crystal & functional & remark & formation energy [eV per atom] \\
\hline
amorphous AlYH (atomic ratio Al:Y:H = 58:37:5, density 2.672 g/cm³) & ML-r2SCAN+rVV10 & a learned potential made the glass & -0.20 \\
amorphous Ta73Fe27 oxynitride with 28% N & ML-r2SCAN+rVV10 & a learned potential made the glass & -2.31 \\
amorphous Ge43Ti30Sr27 oxide & ML-r2SCAN+rVV10 & a learned potential made the glass & -2.64 \\
amorphous As62In17Te21 & ML-r2SCAN+rVV10 & a learned potential made the glass & -0.04 \\
amorphous In47B31Sb22 oxide & ML-r2SCAN+rVV10 & a learned potential made the glass & -1.96 \\
amorphous BiCNF (atomic ratio Bi:C:N:F = 56:19:22:3, density 2.191 g/cm³) & ML-r2SCAN+rVV10 & a learned potential made the glass & 0.00 \\
amorphous C51H37Si12 at 2.089 g/cm³ & ML-r2SCAN+rVV10 & a learned potential made the glass & 0.21 \\
amorphous Hf₁₆.₂In₆.₉Zr₅.₉Sn₅.₅O₆₅.₅ & ML-r2SCAN+rVV10 & a learned potential made the glass & -3.04 \\
amorphous Ge–Al–O–N (25.6 at.% Ge, 13.2 at.% Al, 41.6 at.% O and 19.6 at.% N) & ML-r2SCAN+rVV10 & a learned potential made the glass & -1.67 \\
amorphous Si66Al13Zr12Na9 oxide & ML-r2SCAN+rVV10 & a learned potential made the glass & -3.04 \\
amorphous Ge:H (57 at.% Ge and 43 at.% H, density 2.329 g/cm³) & ML-r2SCAN+rVV10 & a learned potential made the glass & 0.30 \\
amorphous Ca₃₈.₁B₉.₅O₅₂.₄ & ML-r2SCAN+rVV10 & a learned potential made the glass & -3.04 \\
amorphous TiGaZrLu (atomic ratio Ti:Ga:Zr:Lu = 29:29:28:14) & ML-DFT-r2SCAN & a learned potential made the glass & -0.22 \\
amorphous Ge₁₅.₃Ti₉Zr₉O₆₆.₇ & ML-r2SCAN+rVV10 & a learned potential made the glass & -2.65 \\
amorphous Si–Al–O–N (33 at.% Si, 6.3 at.% Al, 30.9 at.% O and 29.7 at.% N) & ML-r2SCAN+rVV10 & a learned potential made the glass & -1.97 \\
amorphous SbTeSe (atomic ratio Sb:Te:Se = 44:20:36) & ML-r2SCAN+rVV10 & a learned potential made the glass & -0.09 \\